{"compound": "R-3m Ba2NF(0001) on R-3 Zn2SiO4(21-31)", "method": "ML-r2SCAN+rVV10 with HSE06 band edges", "valence-band offset (Ba2NF minus Zn2SiO4) [eV]": 3.71}
{"compound": "rhombohedral RbLaS2(10-14)/PbFCl-type lanthanum fluorosulfide (001) junction", "method": "ML-r2SCAN+rVV10 with HSE06 band edges", "valence-band offset (RbLaS2 minus LaSF) [eV]": 0.43}
{"compound": "orthorhombic lanthanum gallate (001)/half-Heusler niobium iron antimonide (110) junction", "method": "ML-r2SCAN+rVV10 with HSE06 band edges", "valence-band offset (LaGaO3 minus NbFeSb) [eV]": -3.37}
{"compound": "cubic potassium chloride (100)/monoclinic bismuth vanadate (010) junction", "method": "ML-r2SCAN+rVV10 with HSE06 band edges", "valence-band offset (KCl minus BiVO4) [eV]": -0.46}
{"compound": "rhombohedral RbLaO2(0001)/antifluorite sodium telluride (111) junction", "method": "ML-r2SCAN+rVV10 with HSE06 band edges", "valence-band offset (RbLaO2 minus Na2Te) [eV]": 0.81}
{"compound": "hexagonal magnesium telluride (11-20)/tetragonal CZTSe(001) junction, fit 2", "method": "ML-r2SCAN+rVV10 with HSE06 band edges", "valence-band offset (MgTe minus Cu2ZnSnSe4) [eV]": -0.65}
{"compound": "I41/a CaMoO4(101) on Fd-3m MgAl2O4(100)", "method": "ML-r2SCAN+rVV10 with HSE06 band edges", "valence-band offset (CaMoO4 minus MgAl2O4) [eV]": -0.28}
{"compound": "Cm B4C(010) on P42/mnm SnO2(100)", "method": "ML-r2SCAN+rVV10 with HSE06 band edges", "valence-band offset (B4C minus SnO2) [eV]": 2.15}
{"compound": "orthorhombic CsCuO(010)/titanium dioxide (110) [P42/mnm] junction", "method": "ML-r2SCAN+rVV10 with HSE06 band edges", "valence-band offset (CsCuO minus TiO2) [eV]": 2.50}
{"compound": "rhombohedral indium monoselenide (0001)/trigonal GST(0001) junction", "method": "ML-r2SCAN+rVV10 with HSE06 band edges", "valence-band offset (InSe minus Ge2Sb2Te5) [eV]": -0.92}
{"compound": "orthorhombic beryllium silicon nitride (100)/tetragonal thorium oxytelluride (001) junction", "method": "ML-r2SCAN+rVV10 with HSE06 band edges", "valence-band offset (BeSiN2 minus ThOTe) [eV]": -1.74}
{"compound": "cubic rubidium sulfide (110)/tetragonal Ba3In2O6(001) junction", "method": "ML-r2SCAN+rVV10 with HSE06 band edges", "valence-band offset (Rb2S minus Ba3In2O6) [eV]": 0.62}